Estimates for ideal, clean interfaces

ML-estimated r2SCAN+rVV10 predicts that a film of Sc (0001) on YSi (111) (remark: this method has passed no lab check, and failed one on pairs that react) has an ideal work of separation of 2.45 J/m².
ML-estimated r2SCAN+rVV10 predicts that tetragonal CoPt (101)/cubic LaSn3 (111) has an ideal work of separation of 2.74 J/m².